At the ML-r2SCAN level, a-SiO₂/a-HfO₂ (oxide layer: 50% Ac + 50% Na) (remark: a learned potential made the glass; this method failed a lab check; the HfO2 is largely crystalline) shows a shift in threshold voltage of -1.179 V.
At the ML-r2SCAN level, Cs2Rb2O in Pbam shows a room-temperature resistivity of 16.6 μΩ·cm.
At the ML-r2SCAN level, the crystalline MoVN₂/a-Al₂O₃ interface, with 2 interfacial O atoms per nm² (remark: a learned potential made the glass; this method failed a lab check) shows a Φ_m,eff of 4.60 eV.
According to ML-r2SCAN with HSE06 band edges, a TaIr₃ contact to AlP(001) (remark: this method failed a lab check) has a barrier height Φ_Bn of 0.67 eV.
At the ML-r2SCAN level, the Ti₃TaIn₂ (011̄1) surface in No. 164 shows a γ_surf of 1.92 J m-2.
At the ML-r2SCAN with HSE06 band edges level, a bismuth vacancy (V_Bi) in LiMgHgBi in No. 216 (in the growth that favours it most) (remark: further charges may be stable) shows a defect formation energy with E_F halfway between the VBM and CBM of 1.33 eV.
At the ML-r2SCAN+rVV10 level, amorphous Zr₀.₆₂Nb₀.₂Ba₀.₁₈O₁.₉₂ (remark: a learned potential made the glass) shows a modulus of elasticity of 96 GPa.
According to ML-r2SCAN+rVV10 with HSE06 band edges, InSe(0001) [P6̄m2] with a trigonal Si₃N₄(101̄0) overlayer, coincidence cell 2 has a band offset VBM(Si₃N₄) − VBM(InSe) of -0.56 eV.
At the ML-r2SCAN+rVV10 with HSE06 band edges level, Li₂S(110) with a Pb₂ZrTiO₆(100) [perovskite (110)] overlayer, coincidence cell 3 shows a band offset VBM(Pb₂ZrTiO₆) − VBM(Li₂S) of -0.60 eV.
At the ML-r2SCAN level, a dilute W solute in Hf in P63/mmc shows an impurity solution energy relative to its pure element of 1.38 eV.
At the ML-HSE06 + spin-orbit coupling level, the InₓAl₁₋ₓP (x = 0.375)/Zn₀.₉₃₇₅Mg₀.₀₆₂₅S₀.₃₁₂₅Se₀.₆₈₇₅ interface, strained to GaAs (001) (remark: this method failed a lab check) shows a band offset VBM(In₀.₃₇₅Al₀.₆₂₅P) − VBM(Zn₀.₉₃₇₅Mg₀.₀₆₂₅S₀.₃₁₂₅Se₀.₆₈₇₅) of 0.33 eV.
At the ML-HSE06 level, K₂MgSiO₄ in No. 7 shows a low-frequency dielectric constant of 7.0.